Learned estimates of DFT results for materials that may not exist (not first-principles results):

When P4/mmm TiAlN2(001) [rock salt (100)] on P-1 HfZrO4(001) [baddeleyite (001)] is calculated with ML-r²SCAN+rVV10 with HSE06 band edges (remark: this method failed a lab check), the barrier height Φ_Bp is 4.66 eV.
When AlGaAs2(100) [P-4m2] [zincblende (110)] with a NiTe2(0001) [P-3m1] overlayer is calculated with ML-r²SCAN+rVV10 with HSE06 band edges (remark: this method failed a lab check), the barrier height Φ_Bp is 0.69 eV.